Estimated by a model fitted to DFT

We ran ML-predicted r²SCAN+rVV10 on P63/mmc K3P(10-10) on P-3m1 HfSe2(0001) and found that its work of separation (WoS) is 0.54 J m⁻².

When a NbRh$_3$(100)/LaCd(100) stack is calculated with ML-predicted r²SCAN+rVV10, the work of separation (WoS) is 4.11 J m⁻².

We ran ML-predicted r²SCAN+rVV10 on an In(001)/TiO(20$\bar{1}$) stack and found that its work of separation (WoS) is 1.52 J m⁻².

When P63/mcm Ti5Si3(0001) on Pnma SrH2(001) is calculated with ML-predicted r²SCAN+rVV10 (remark: this method failed a lab check: work of separation), the work of separation (WoS) is 1.74 J m⁻².